Approximate values from a learned model for materials that may not exist (not calculations).

Al0.25Ga0.75As0.25Sb0.75/Al0.8125Ga0.1875Sb heterojunction (substrate: GaSb(001)); ML-HSE06 + spin-orbit coupling (remark: this method failed a lab check); conduction-band offset (second layer minus the first layer) 0.51 eV
In0.1875Ga0.8125As/Al0.125Ga0.875As0.75Sb0.25 heterojunction (substrate: Zn(110)); ML-HSE06 + spin-orbit coupling (remark: this method failed a lab check); conduction-band offset (second layer minus the first layer) 0.31 eV
In0.625Ga0.375As0.875P0.125/Al0.25Ga0.75As0.6875Sb0.3125 heterojunction (substrate: InP(001)); ML-HSE06 + spin-orbit coupling (remark: this method failed a lab check); conduction-band offset (second layer minus the first layer) 0.56 eV
In0.0625Al0.4375Ga0.5N/Mg0.0625Zn0.9375O heterojunction (substrate: ZnO(0001)); ML-HSE06 + spin-orbit coupling (remark: this method failed a lab check); conduction-band offset (second layer minus the first layer) -0.57 eV
In0.4375Ga0.5625P/In0.4375Ga0.5625As heterojunction (substrate: InP(001)); ML-HSE06 + spin-orbit coupling (remark: this method failed a lab check); conduction-band offset (second layer minus the first layer) -0.49 eV
In0.5Al0.5P/AlAs0.8125P0.1875 heterojunction (substrate: GaAs(110)); ML-HSE06 + spin-orbit coupling (remark: this method failed a lab check); conduction-band offset (second layer minus the first layer) -0.05 eV
In0.25Al0.75As/Hg0.3125Zn0.3125Mg0.375Se on InP(110); ML-HSE06 + spin-orbit coupling (remark: this method failed a lab check); conduction-band offset (second layer minus the first layer) -0.74 eV
Al0.5625Ga0.4375P0.25Sb0.75/In0.6875Al0.3125As0.375P0.625 on InP(110); ML-HSE06 + spin-orbit coupling (remark: this method failed a lab check); conduction-band offset (second layer minus the first layer) -0.36 eV
In0.875Al0.125P/InAs0.25P0.75 heterojunction (substrate: InP(001)); ML-HSE06 + spin-orbit coupling (remark: this method failed a lab check); conduction-band offset (second layer minus the first layer) -0.29 eV
Al0.4375Ga0.5625As0.75P0.25/Ge on Si0.875Ge0.125(001); ML-HSE06 + spin-orbit coupling (remark: this method failed a lab check); conduction-band offset (second layer minus the first layer) 0.03 eV
GaAs0.5Sb0.5/In0.5Al0.5As heterojunction (substrate: In0.1875Al0.8125As(001)); ML-HSE06 + spin-orbit coupling (remark: this method failed a lab check); conduction-band offset (second layer minus the first layer) -0.06 eV
Hg0.1875Mg0.8125Te/CdTe heterojunction (substrate: CdTe(110)); ML-HSE06 + spin-orbit coupling (remark: this method failed a lab check); conduction-band offset (second layer minus the first layer) -0.38 eV
In0.0625Ga0.9375Sb/InAs0.875Sb0.125 on InAs(110); ML-HSE06 + spin-orbit coupling (remark: this method failed a lab check); conduction-band offset (second layer minus the first layer) -0.86 eV
In0.0625Ga0.9375P/Al0.5Ga0.5As0.625Sb0.375 heterojunction (substrate: AlP(110)); ML-HSE06 + spin-orbit coupling (remark: this method failed a lab check); conduction-band offset (second layer minus the first layer) -0.51 eV
GaN/InN on Al0.9375Ga0.0625N(0001); ML-HSE06 + spin-orbit coupling (remark: this method failed a lab check); conduction-band offset (second layer minus the first layer) -1.42 eV
In0.3125Al0.6875N/In0.125Al0.75Ga0.125N heterojunction (substrate: GaN(0001)); ML-HSE06 + spin-orbit coupling (remark: this method failed a lab check); conduction-band offset (second layer minus the first layer) 0.72 eV